## IrO3 (Pnma)
ML-r2SCAN results
formation energy: -0.59 eV/atom

## monoclinic CrNaO6VY (P21, #4)
ML-r2SCAN+U results
remark: without LO-TO splitting
highest zone-center phonon frequency: 796 cm-1

## (100) monoclinic C18H14ClF3O2 surface (P21, #4)
ML-r2SCAN+rVV10 results
ionization energy: 5.50 eV

## (0001) hexagonal intermetallic WAl surface (P63/mmc, #194)
ML-r2SCAN results
work function: 4.35 eV

## amorphous Sc0.33Ge0.27S0.4
ML-r2SCAN results
remark: a learned potential made the glass
static dielectric constant: 20.8

## Pbcm CaNb2O4(010) on I4/mcm Co2B(101)
ML-r2SCAN+rVV10 results
remark: this method failed a lab check
work of separation: 1.94 J/m²

## monoclinic CdCu2SSiTe3 (Cm, #8)
ML-r2SCANh results
static dielectric constant: 11.0

## amorphous Si53Ca35Zr12 oxide
ML-r2SCAN with HSE06's shift results
remark: a learned potential made the glass; this method failed a lab check
estimated Tauc gap: 5.86 eV

## (001) orthorhombic Ga3NO3 surface (Pnma, #62), from the bulk band edges
ML-HSE06 results
ionization energy: 8.25 eV

## monoclinic AgCa3SiSr3 (Pm, #6)
ML-r2SCAN results
phonon-limited resistivity at 300 K: 55 μΩ cm

## (103) tetragonal intermetallic HfZrTiNb surface (P4mm, #99)
ML-r2SCAN results
surface energy: 1.83 J/m2

## Hg0.25Zn0.75S0.125Te0.875/InAlSb (In content 62.5%) interface, coherently strained to (001)-oriented ZnTe
ML-HSE06+SOC results
remark: this method failed a lab check
electron barrier from the first layer into the second: 0.23 eV

## tetragonal Be3GeSb2Te2 (P-4m2, #115), temperature: 300
ML-r2SCAN+rVV10 results
mean lattice thermal conductivity with one isotope of each element at 300 K by the Boltzmann equation in r2SCAN: 64 W/(m K)

## SrSnO3/KTa0.25Sb0.75O3 on KTaO3(001)
an ML model of a dielectric-dependent hybrid+SOC results
remark: this method failed a lab check
hole barrier from the first layer into the second: -0.14 eV

## trigonal calcium zinc antimonide CaZn2Sb2 (P-3m1, #164), O atom occupying a Sb lattice site
ML-HSE06 results
remark: further charges may be stable
transition level above valence band (0/-1): 0.00 eV

## amorphous silicon yttrium oxynitride (Y/(Si+Y) = 0.33, N/(N+O) = 0.26)
ML-r2SCAN+rVV10 results
remark: a learned potential made the glass
density: 3.58 g/cm³

## orthorhombic MoO6RbSb (Imma, #74)
ML-r2SCANh results
remark: without LO-TO splitting
highest zone-center phonon frequency: 930 cm-1

## PdGa on diamond(111)
ML-r2SCAN with HSE06 band edges results
remark: this method failed a lab check
electron barrier: 4.29 eV

## SrNi2B2C (Cmm2)
ML-r2SCAN results
shear modulus: 83 GPa

## Fe(110) in contact with wurtzite-structured ZnO(11−20)
ML-r2SCAN+rVV10 with HSE06 band edges results
electron barrier: -0.10 eV

## VPt/GaP(110) Schottky junction
ML-r2SCAN with HSE06 band edges results
remark: this method failed a lab check
electron barrier: 1.22 eV

## In0.125Al0.3125Ga0.5625As/Si0.53125Ge0.46875 on AlAs0.75Sb0.25(001)
ML-HSE06+SOC results
remark: this method failed a lab check
hole barrier from the first layer into the second: -0.39 eV

## (010) monoclinic intermetallic Ag4ZnIn2 surface (C2/m, #12)
ML-r2SCAN results
work function: 4.31 eV

## rhombohedral intermetallic Nb3Cu2Pd (R-3c, #167)
ML-PBEsol results
formation energy: -0.05 eV/atom